crystal  theory  remark  ideal work of separation [J m-2]
Zr(0001) on YF3(111) (β-YF3 structure)  ML-r²SCAN+rVV10  this method failed a lab check  1.23